P21/c MoO2(010)/Fd-3m Lu2Sn2O7(110) interface; ML-r²SCAN+rVV10 with HSE06 band edges (remark: this method failed a lab check); n-type Schottky barrier: 1.47 eV
P-3m1 SnS2(0001) on F-43m GaAs(110); ML-r²SCAN+rVV10 with HSE06 band edges; valence band step from the substrate to the film: -1.88 eV
MnAgAuZn (R-3); ML-r²SCAN; incompressibility: 113 GPa
monoclinic FC4O4·6H2O (P21/c, #14); ML-r²SCAN+U+rVV10; conduction-band effective mass: 7.0 mₑ
Ni3Be on a SiO2 substrate; ML-r²SCAN (remark: a learned potential made the glass; this method failed a lab check); metal gate effective work function: 4.40 eV
TiRh4Fe5 (P4/mmm); ML-r²SCAN; estimated electronic band gap: 0.00 eV
tetragonal Cu4NaO5 (I4/m, #87), oxygen diffusion via vacancies, path: the easiest; ML-r²SCAN on a learned potential's paths; barrier height for migration: 1.06 eV
two-layer VTaCl2; ML-r²SCAN+rVV10 (remark: this method failed a lab check); work of adhesion: 0.276 J/m^2
melt-quenched amorphous Si-Mg-O-N (cation ratio Si:Mg = 95:5, N/(N+O) = 0.37); ML-r²SCAN+rVV10 (remark: a learned potential made the glass); material density: 2.62 g cm⁻³
C9H10Br2O (P-1), (100) surface, from the bulk band edges; ML-r²SCAN+rVV10; IP: 5.66 eV
Ir in Pt at 800 K; ML-r²SCAN; Gibbs free energy of grain boundary segregation: 0.05 eV
orthorhombic Ga3Te2Se (Cmcm, #63), (111) facet; ML-r²SCAN+rVV10; IP: 5.32 eV